Estimates for ideal, clean interfaces

1. NiB(111) [Cmcm]/NaLuS$_2$(10$\bar{1}$4) [R$\bar{3}$m]: ML-r2SCAN+rVV10 (remark: this method failed a lab check: work of separation) work per unit area to separate the interface into two free surfaces 0.73 J m⁻²